Estimated by a model fitted to DFT

AuZn (100)/Au (111); surrogate r2SCAN+rVV10; work of separation 2.59 J m⁻²
NbAs2 (20-1)/CaMg2N2 (0001); surrogate r2SCAN+rVV10 (remark: this method failed a lab check: work of separation); work of separation 1.02 J m⁻²
V8N (110)/PbSe (100); surrogate r2SCAN+rVV10 (remark: this method failed a lab check: work of separation); work of separation 2.62 J m⁻²
ScB12 (111)/Mg (10-10); surrogate r2SCAN+rVV10; work of separation 3.95 J m⁻²
ZrTe3 (001)/MgCu2 (110); surrogate r2SCAN+rVV10; work of separation 1.26 J m⁻²
P21/c Pd7Se2(001) on Im-3m Li(110); surrogate r2SCAN+rVV10; work of separation 2.73 J m⁻²
P-3c1 Mg4Ta2O9(0001) on R-3m Sr3P2O8(0001); surrogate r2SCAN+rVV10; work of separation 1.66 J m⁻²
I4/mmm In(001) on P-6m2 MoP(10-11); surrogate r2SCAN+rVV10; work of separation 2.33 J m⁻²
InBO3 (10-11)/BaMoO4 (101); surrogate r2SCAN+rVV10; work of separation 0.74 J m⁻²
Pd (001)/LiGaO2 (010) stack; surrogate r2SCAN+rVV10 (remark: this method failed a lab check: a work of adhesion's change between two substrates); work of separation 1.49 J m⁻²
Ta2Se3 (10-1)/ZnTe (110); surrogate r2SCAN+rVV10 (remark: this method failed a lab check: work of separation); work of separation 0.24 J m⁻²
Hf3Te2 (001)/La2Hf2O7 (110); surrogate r2SCAN+rVV10 (remark: this method failed a lab check: work of separation); work of separation 0.33 J m⁻²